W4Nb2C5 (space group C2/m), (10-1) surface by ML-RPBE → DFT-RPBE OH adsorption energy -0.5 eV
Ga₄InAg(100) (space group C2/m) by an ML model of the study of adsorption in HSE06+D4 (starting from r²SCAN's structures) → HSE06-D4 adsorption energy of CO -0.2 eV
Ga₄SrO₇(100) (space group C2/c) by an ML model of the study of adsorption in HSE06 (starting from r²SCAN's structures) → hydrogen adsorption energy calculated with the HSE06 hybrid functional -0.2 eV
Co3Ga4Ir2Pt6 (space group Fmm2), (135) surface by ML-RPBE → oxygen adsorption energy calculated with the RPBE functional 0.5 eV
LaAlIn5Ga2 (space group Cm), (001) surface by ML-RPBE → DFT-RPBE OH adsorption energy -0.4 eV
TlCu3O2 (space group R-3m), (10-11) surface by an ML model of the study of adsorption in HSE06+D4 (starting from r²SCAN's structures) → HSE06+D4 adsorption energy of fluorine 0.1 eV
YSi₂(110) (space group Cmcm) by ML-RPBE → DFT-RPBE OH adsorption energy -1.3 eV
GaCo(011) (space group Pnma) by ML-RPBE → DFT-RPBE CO adsorption energy -1.6 eV
OCu₂P₂(101̄1) (space group P3̄m1) by ML-RPBE → hydrogen adsorption energy calculated with the RPBE functional -0.2 eV
BiCo₂(111) (space group Fm3̄m) by ML-RPBE → carbon adsorption energy calculated with the RPBE functional 2.7 eV
AlAu₅Hf₂B₂(211) (space group P4/mbm) by ML-r2SCAN → E_ads(O) from r2SCAN -2.0 eV
SrSO₃(100) (space group P2₁/m) by ML-r2SCAN → E_ads(H) from r2SCAN 1.7 eV
ZrAg₂Te₃(210) (space group P2₁/m) by ML-RPBE → carbon adsorption energy calculated with the RPBE functional 4.3 eV
Hf₂Y₂N₃(311̄) (space group C2/m) by an ML model of the study of adsorption in HSE06 (starting from r²SCAN's structures) → hydrogen adsorption energy calculated with the HSE06 hybrid functional -1.1 eV
PdLaB₃(010) (space group Cmcm) by an ML model of the study of adsorption in HSE06+D4 (starting from r²SCAN's structures) → HSE06+D4 adsorption energy of hydrogen -0.7 eV
Cu₈Zn₄SiGe₄(112̄) (space group P2₁/m) by ML-RPBE → oxygen adsorption energy calculated with the RPBE functional -0.2 eV